Machine-learning estimates, not calculations

Substitutional Ta on the Hf site paired with Nb on the Hf sublattice at nearest-neighbour distance in monoclinic HfO2 was studied in estimated HSE06, where its pair binding energy at total charge -2 equals -0.07 eV.
Within ML-HSE06, Au on Si's site next to Si on C's site in 4H-SiC is found to have a binding energy (attraction positive) for Au_Si(+1) + Si_C(+1) + h⁺ → Au_Si–Si_C(+3) of 2.52 eV.
Within ML-HSE06, the Ga_Al-Nb_Al complex in corundum (Al2O3) (remark: shallow levels aren't counted) is found to have a thermodynamic charge transition level (0/-1) from the valence band of 6.87 eV.